Surrogate-model predictions

{"compound": "α-Al2O3", "system": "S_O-Li_i complex", "method": "ML-estimated HSE06", "energy lowering upon pairing, S_O(+4) + Li_i(+1) → S_O–Li_i(+5) [eV]": -1.05}